ML estimates for real and hypothetical materials (not first-principles results).

tetragonal CaLa₂YAu₄ (space group No. 87) by ML-r2SCAN+rVV10 => reflectivity for light of wavelength 550 nm 56.4 %
AlSb/Zn₀.₈₁₂₅Hg₀.₁₈₇₅Te heterojunction, coherently strained to (001)-oriented ZnTe by ML-HSE06 with spin–orbit coupling => predicted Eg(AlSb) 1.42 eV
tetragonal SrAg₂Al₂ (space group No. 129) by ML-r2SCAN meta-GGA => elastic constant C66 19.9 GPa
monoclinic ordered Bi₂Te₀.₅S₂.₅ (space group No. 12) by ML-r2SCAN+rVV10 shifted to the HSE06 gap => real refractive index (589 nm) 4.17
monoclinic Na₂V₄O₁₁ (space group No. 5) by ML-DD-r2SCANH => DD-r²SCANH direct–fundamental gap difference Eg,dir − Eg 0.115 eV
tetragonal Co₄Ir₃ (space group No. 139) by ML-r2SCAN meta-GGA => wavelength of the reflectance dip 470 nm
rhombohedral Y₂PtAg₁₆ (space group No. 160) by ML-r2SCAN meta-GGA => DOS at EF with SOC 0.388 per eV per atom
monoclinic Sn₃AsTeS (space group No. 11) by ML-r2SCAN+rVV10 => D_calc 5.88 g/cm³
tetragonal Mg₅Te₈Pd₅ (space group No. 119) by ML-r2SCAN meta-GGA => real part ε1 of the complex permittivity for 633 nm light 0.0
monoclinic Th₂Si₃TeN₆ (space group No. 9) by ML-HSE06 hybrid DFT => D_calc 6.84 g/cm³
Li2Lu3Al5B13 (space group R3) by ML-r2SCAN meta-GGA (remark: probably metallic, and in good metals electrons carry most of the heat) => glass limit of κ_lat 1.82 W/(m·K)
HfRhSn2 (space group Cmcm) by ML-r2SCAN meta-GGA => volume-normalized absorption cross section of a small nanosphere in water (400–700 nm) 12.5 μm²/μm³